Machine-learning estimates, not calculations

cubic TbHg(100)/monoclinic ZnSiO3(110) interface
functional: ML-estimated r2SCAN+rVV10
remark: this method failed a lab check: work of separation
work of separation per unit area: 2.42 J/m2

tetragonal MoO2(101)/cubic C(110) interface
functional: ML-estimated r2SCAN+rVV10
remark: this method failed a lab check: work of separation
work of separation per unit area: 2.85 J/m2

Pm-3m CsAu(110) on P-3m1 La2O3(0001)
functional: ML-estimated r2SCAN+rVV10
work of separation per unit area: 0.46 J/m2

tetragonal Pt3Ge(101)/orthorhombic Cs2P3(001) interface
functional: ML-estimated r2SCAN+rVV10
remark: this method failed a lab check: work of separation
work of separation per unit area: 0.53 J/m2

hexagonal ScB2(10-11)/cubic ZrMo2(111) interface
functional: ML-estimated r2SCAN+rVV10
work of separation per unit area: 4.55 J/m2

orthorhombic CaSO4(001)/trigonal HfS2(0001) interface
functional: ML-estimated r2SCAN+rVV10
work of separation per unit area: 0.23 J/m2

P213 PtAl(100) on Pnma Nb2C(100)
functional: ML-estimated r2SCAN+rVV10
work of separation per unit area: 3.2 J/m2

I41/amd HfSiO4(101) on P3121 Se(10-10)
functional: ML-estimated r2SCAN+rVV10
work of separation per unit area: 0.56 J/m2

tetragonal TaRu(101)/trigonal Ti2O(0001) interface
functional: ML-estimated r2SCAN+rVV10
work of separation per unit area: 4.83 J/m2

orthorhombic Ca2GeO4(100)/rhombohedral MgCN2(01-12) interface
functional: ML-estimated r2SCAN+rVV10
work of separation per unit area: 0.88 J/m2

orthorhombic Cu2HgSiSe4(010)/cubic Li2Te(111) interface
functional: ML-estimated r2SCAN+rVV10
work of separation per unit area: 0.34 J/m2

tetragonal TiAl3(112)/tetragonal Ag2ZnSnS4(103) interface
functional: ML-estimated r2SCAN+rVV10
remark: this method failed a lab check: work of separation
work of separation per unit area: 1.86 J/m2

cubic LuS(100)/cubic Rh(110) interface
functional: ML-estimated r2SCAN+rVV10
work of separation per unit area: 3.57 J/m2

tetragonal ZrSiSe(001)/cubic HfC(100) interface
functional: ML-estimated r2SCAN+rVV10
work of separation per unit area: 0.63 J/m2

P63/mmc Zn(10-10) on P63/mmc Pt2B(0001)
functional: ML-estimated r2SCAN+rVV10
work of separation per unit area: 3.23 J/m2

K(110)/MoO3(100)
functional: ML-estimated r2SCAN+rVV10
remark: this method failed a lab check: a work of adhesion's change between two substrates
interface separation energy: 2.19 J/m2

cubic YPt2(110)/cubic LuMg(100) interface
functional: ML-estimated r2SCAN+rVV10
work of separation per unit area: 4.22 J/m2

hexagonal Co(0001)/hexagonal Na3Sb(10-10) interface
functional: ML-estimated r2SCAN+rVV10
remark: this method failed a lab check: work of separation
work of separation per unit area: 1.13 J/m2

trigonal Ni2In3(10-10)/orthorhombic CaTi2O4(001) interface
functional: ML-estimated r2SCAN+rVV10
work of separation per unit area: 1.62 J/m2

rhombohedral B13C2(01-12)/tetragonal Hf5Te4(110) interface
functional: ML-estimated r2SCAN+rVV10
work of separation per unit area: 2.08 J/m2

cubic Li(110)/TiSi2(001) (Cmcm) interface
functional: ML-estimated r2SCAN+rVV10
work of separation per unit area: 1.91 J/m2

hexagonal LiO(0001)/orthorhombic K2PtS2(011) interface
functional: ML-estimated r2SCAN+rVV10
work of separation per unit area: 0.71 J/m2

Fm-3m Ir(111) on I41/amd TiO2(112)
functional: ML-estimated r2SCAN+rVV10
remark: this method failed a lab check: work of separation
work of separation per unit area: 1.09 J/m2

cubic NdPt2(110)/cubic Rb2Se(110) interface
functional: ML-estimated r2SCAN+rVV10
remark: this method failed a lab check: work of separation
work of separation per unit area: 1.09 J/m2

Ir(111)/LaGaO3(100)
functional: ML-estimated r2SCAN+rVV10
remark: this method failed a lab check: a work of adhesion's change between two substrates
interface separation energy: 1.49 J/m2

rhombohedral PdCoO2(01-12)/cubic GeTe(110) interface
functional: ML-estimated r2SCAN+rVV10
remark: this method failed a lab check: work of separation
work of separation per unit area: 1.14 J/m2

P63/mmc PtSb(10-11) on P6/mmm HfB2(10-11)
functional: ML-estimated r2SCAN+rVV10
work of separation per unit area: 2.91 J/m2

cubic ThRh3(110)/orthorhombic ScAlO3(100) interface
functional: ML-estimated r2SCAN+rVV10
remark: this method failed a lab check: work of separation
work of separation per unit area: 1.85 J/m2

orthorhombic Zn2SnO4(001) [spinel (100)]/tetragonal Ba2PbO4(001) interface
functional: ML-estimated r2SCAN+rVV10
work of separation per unit area: 1.74 J/m2

tetragonal Ba4Sb2O(001)/cubic MgSe(100) interface
functional: ML-estimated r2SCAN+rVV10
work of separation per unit area: 0.54 J/m2

P63/mmc Ru(10-11) on R32 Ni3S2(10-11)
functional: ML-estimated r2SCAN+rVV10
work of separation per unit area: 3.18 J/m2

I4/mcm Ir3Si(110) on Pm-3m HoMg(110)
functional: ML-estimated r2SCAN+rVV10
work of separation per unit area: 4.48 J/m2